Estimated by a model fitted to DFT

monoclinic ZrO2 [P21/c], yttrium atom occupying a zirconium site beside an As_O substitution; ML-predicted HSE06; binding energy of the +6 complex 1.68 eV